Properties predicted by machine learning for known or invented materials (not simulated directly)

With ML-r2SCAN, we obtain for intermetallic ScHfZnGa (P4mm) a plasma frequency ω_p of 2.84 eV.
With ML-r2SCAN+rVV10, we obtain for intermetallic K3In4Bi4 (Immm) a plasma frequency ω_p of 3.08 eV.
With ML-r2SCAN, we obtain for intermetallic MgY4Rh5 (P4/mmm) a plasma frequency ω_p of 4.38 eV.
Calculations on La4PrP5 (lanthanum praseodymium phosphide) (I4/m) with ML-r2SCAN+rVV10 yield a plasma frequency ω_p of 0.45 eV.
Calculations on intermetallic BaPd2Y2 (C2/m) with ML-r2SCAN yield a plasma frequency ω_p of 2.53 eV.
With ML-r2SCAN, we obtain for Pd6Ag2Sn (P-62m) a plasma frequency ω_p of 4.78 eV.
Calculations on LaMg10Sn2 (Fmmm) with ML-r2SCAN yield a plasma frequency ω_p of 3.98 eV.
Calculations on YCu2Zn (P63/mmc) with ML-r2SCAN yield a plasma frequency ω_p of 5.40 eV.
With ML-r2SCAN, we obtain for Sc4Ga2S (C2/m) a plasma frequency ω_p of 2.62 eV.
Calculations on Ag2Pd6ZnB (P-1) with ML-r2SCAN yield a plasma frequency ω_p of 4.66 eV.
With ML-r2SCAN+rVV10, we obtain for Bi2AgSbTe4 (P2/m) a plasma frequency ω_p of 4.35 eV.
Calculations on intermetallic Y2Pt3GaAl4 (P-4m2) with ML-r2SCAN yield a plasma frequency ω_p of 4.86 eV.
Calculations on Ni15Mg4Si (nickel magnesium silicide) (P4/m) with ML-r2SCAN yield a plasma frequency ω_p of 3.72 eV.
With ML-r2SCAN, we obtain for Na22La2CuPt (R-3m) a plasma frequency ω_p of 3.11 eV.
With ML-r2SCAN, we obtain for intermetallic TiTa2Li2Mo4 (C2/m) a plasma frequency ω_p of 3.88 eV.
With ML-r2SCAN, we obtain for Sc4Ni2Ga5 (P2/m) a plasma frequency ω_p of 4.21 eV.